Surrogate-model predictions

| formula | method | remark | result |
|---|---|---|---|
| Cu2MgSiSe4(010) grown on LiCl(100) | ML-predicted r2SCAN+rVV10 | - | work of separation per unit area 0.2 J/m² |
| F-43m CuBr(111)A on F-43m GaAs(111)B | ML-predicted r2SCAN+rVV10 | - | work of separation per unit area 1.3 J/m² |
| Pm-3m ScRh3(100) on Fm-3m LaMg3(111) | ML-predicted r2SCAN+rVV10 | - | work of separation per unit area 3.6 J/m² |
| Th(100) grown on TbAs(100) | ML-predicted r2SCAN+rVV10 | - | work of separation per unit area 2.1 J/m² |
| Pbcn Mo2C(010) on P63/m AcCl3(10-10) | ML-predicted r2SCAN+rVV10 | this method failed a lab check: work of separation | work of separation per unit area 1.2 J/m² |
| CuAu(001) grown on PrCd(100) | ML-predicted r2SCAN+rVV10 | - | work of separation per unit area 3 J/m² |
| TaSe3(10-2) grown on Y2C3(110) | ML-predicted r2SCAN+rVV10 | - | work of separation per unit area 2 J/m² |
| Y3Ge5(001) grown on RuAl(100) | ML-predicted r2SCAN+rVV10 | - | work of separation per unit area 5.5 J/m² |
| CoSi(100) grown on ScN(100) | ML-predicted r2SCAN+rVV10 | this method failed a lab check: work of separation | work of separation per unit area 2.5 J/m² |
| SrRuO3(010) grown on Bi2GeO5(100) | ML-predicted r2SCAN+rVV10 | this method failed a lab check: work of separation | work of separation per unit area 1.9 J/m² |
| Cu(100) grown on Na2Te(110) | ML-predicted r2SCAN+rVV10 | this method failed a lab check: work of separation | work of separation per unit area 1 J/m² |
| Nb2Se(100) grown on MgV2O6(10-1) | ML-predicted r2SCAN+rVV10 | this method failed a lab check: work of separation | work of separation per unit area 2.3 J/m² |
| LaCuO3(10-14) grown on ThTe(110) | ML-predicted r2SCAN+rVV10 | - | work of separation per unit area 5.9 J/m² |
| Lu(0001) grown on YbHg(100) | ML-predicted r2SCAN+rVV10 | - | work of separation per unit area 2.5 J/m² |
| TiB(101) grown on TaB(010) | ML-predicted r2SCAN+rVV10 | - | work of separation per unit area 5.2 J/m² |
| ZrIr3(111) grown on RbAu(110) | ML-predicted r2SCAN+rVV10 | this method failed a lab check: work of separation | work of separation per unit area 1.6 J/m² |
| IrSi(011) grown on K3OI(100) | ML-predicted r2SCAN+rVV10 | this method failed a lab check: work of separation | work of separation per unit area 2.2 J/m² |
| Mo(110)/TiSi(210) interface | ML-predicted r2SCAN+rVV10 | this method has passed no lab check, and failed one on pairs that react | interface separation energy 4.1 J/m² |
| Ti3AlN(100) grown on LaS(100) | ML-predicted r2SCAN+rVV10 | - | work of separation per unit area 1.9 J/m² |
| YbIn(100) grown on ZnCr2O4(100) | ML-predicted r2SCAN+rVV10 | this method failed a lab check: work of separation | work of separation per unit area 3.1 J/m² |
| P6/mmm NbB2(10-11) on Fm-3m HfO2(110) | ML-predicted r2SCAN+rVV10 | this method failed a lab check: work of separation | work of separation per unit area 1.6 J/m² |
| Ir(001)/HfC(001) interface | ML-predicted r2SCAN+rVV10 | this method has passed no lab check, and failed one on pairs that react | interface separation energy 4.1 J/m² |
| NaErS2(10-14) grown on BaO(100) | ML-predicted r2SCAN+rVV10 | - | work of separation per unit area 1 J/m² |
| bcc W(110) grown on Hf5Si3(10-10) | ML-predicted r2SCAN+rVV10 | - | work of separation per unit area 5.6 J/m² |
| Ag(110) grown on CoPt(100) | ML-predicted r2SCAN+rVV10 | - | work of separation per unit area 2.6 J/m² |
| I4/mmm ZrAl3(001) on Fm-3m VH2(110) | ML-predicted r2SCAN+rVV10 | - | work of separation per unit area 2.7 J/m² |
| WB(112) grown on Pm(0001) | ML-predicted r2SCAN+rVV10 | - | work of separation per unit area 3.5 J/m² |
| LaSeF(10-10) grown on cubic LaAlO3(110) | ML-predicted r2SCAN+rVV10 | - | work of separation per unit area 1 J/m² |
| Cu(110) grown on NiF2(110) | ML-predicted r2SCAN+rVV10 | this method failed a lab check: work of separation | work of separation per unit area 1 J/m² |
| ZrRh3(110) grown on Ta3B2(110) | ML-predicted r2SCAN+rVV10 | - | work of separation per unit area 5.3 J/m² |
| Ni2Si(101) grown on Cu(111) | ML-predicted r2SCAN+rVV10 | - | work of separation per unit area 3.5 J/m² |
| I4/mmm Hf3Te2(001) on I41/amd TiO2(112) | ML-predicted r2SCAN+rVV10 | this method failed a lab check: work of separation | work of separation per unit area 0.4 J/m² |